Values estimated by a neural network for possibly hypothetical materials (not calculations).

Compound  Symmetry  Method  Plasma frequency [eV]
AuTi3Sb5  P6_3/mcm  ML-r2SCAN+rVV10  3.07